Surrogate-model predictions

surrogate HSE06 predicts that a pair made of a sulfur dopant on an oxygen site and a scandium dopant on an indium site in c-indium(III) oxide has a binding energy for S_O^6+ + Sc_In^0 -> (S_O–Sc_In)^6+ (positive means attraction) of 0.42 eV.
estimated HSE06 predicts that a pair made of a platinum dopant on a silicon site and a zinc dopant on a silicon site in zinc-blende SiGe (long-range-ordered alloy) has a binding energy for neutral defects (positive means attraction) of 0.81 eV.